Machine-learning estimates, not calculations

cubic LaPd3(100)/tetragonal PdHg(101) interface by ML-r²SCAN+rVV10 -> work of separation (WoS) 2.6 J m-2
cubic CoAl(110)/half-Heusler HoAuSn(110) interface by ML-r²SCAN+rVV10 (remark: this method failed a lab check: work of separation) -> work of separation (WoS) 2.7 J m-2
cubic LiCl(100)/cubic HfO2(111) interface by ML-r²SCAN+rVV10 -> work of separation (WoS) 0.4 J m-2
cubic ScPt(110)/fcc Rh(111) interface by ML-r²SCAN+rVV10 -> work of separation (WoS) 4.3 J m-2
cubic V3Si(100)/rhombohedral CuGaO2(01-12) interface by ML-r²SCAN+rVV10 (remark: this method failed a lab check: work of separation) -> work of separation (WoS) 2 J m-2
Fd-3m LiGa(110) on Pm-3m CsAu(110) by ML-r²SCAN+rVV10 (remark: this method failed a lab check: work of separation) -> work of separation (WoS) 0.8 J m-2
hexagonal Ru(0001)/cubic NiAl(111) interface by ML-r²SCAN+rVV10 -> work of separation (WoS) 4.2 J m-2
cubic ZnSe(111)B/cubic PbTe(111) interface by ML-r²SCAN+rVV10 -> work of separation (WoS) 0.7 J m-2
cubic Sc3InN(100)/monoclinic TiO(20-1) interface by ML-r²SCAN+rVV10 -> work of separation (WoS) 1.8 J m-2
Fm-3m La(110) on Pbca HfO2(010) by ML-r²SCAN+rVV10 (remark: this method failed a lab check: work of separation) -> work of separation (WoS) 1.7 J m-2
tetragonal Mo3B2(201)/hexagonal NbN(10-12) interface by ML-r²SCAN+rVV10 -> work of separation (WoS) 4.5 J m-2
cubic RuAl(111)/trigonal SrMg2N2(0001) interface by ML-r²SCAN+rVV10 (remark: this method failed a lab check: work of separation) -> work of separation (WoS) 2.6 J m-2
monoclinic Ga2O3(100)/trigonal BaZnO2(01-12) interface by ML-r²SCAN+rVV10 -> work of separation (WoS) 1.4 J m-2
cubic RhSi(100)/cubic TiRu(100) interface by ML-r²SCAN+rVV10 -> work of separation (WoS) 4.3 J m-2
orthorhombic Ti9Se2(010)/cubic antiperovskite Ca3PN(100) interface by ML-r²SCAN+rVV10 (remark: this method failed a lab check: work of separation) -> work of separation (WoS) 1.8 J m-2
Li(110) on Mo2C(110) (ζ-Fe2N structure) by ML-r²SCAN+rVV10 (remark: this method has passed no lab check, and failed one on pairs that react) -> interfacial cleavage energy 2.5 J m-2
monoclinic Bi2In4S9(001)/mullite-type Bi2Al4O9(010) interface by ML-r²SCAN+rVV10 -> work of separation (WoS) 0.4 J m-2
cubic KCl(100)/orthorhombic P(010) interface by ML-r²SCAN+rVV10 -> work of separation (WoS) 0.3 J m-2
AgMg(110) on La2O3(0001) (A-type sesquioxide structure) by ML-r²SCAN+rVV10 (remark: this method failed a lab check: a work of adhesion's change between two substrates) -> interfacial cleavage energy 1 J m-2
cubic TiC(100)/orthorhombic ZnSiN2(100) interface by ML-r²SCAN+rVV10 (remark: this method failed a lab check: work of separation) -> work of separation (WoS) 1.6 J m-2
I-42d CuInS2(103) on Pnnm FeP2(010) by ML-r²SCAN+rVV10 -> work of separation (WoS) 1.2 J m-2
bcc Nb(100)/fluorite-type PtIn2(111) interface by ML-r²SCAN+rVV10 -> work of separation (WoS) 2.5 J m-2
cubic TiC(100)/anti-ThCr2Si2-type Gd2BiO2(001) interface by ML-r²SCAN+rVV10 -> work of separation (WoS) 2.6 J m-2
cubic YMg(110)/TaN(11-20) [P-62m] interface by ML-r²SCAN+rVV10 -> work of separation (WoS) 3.3 J m-2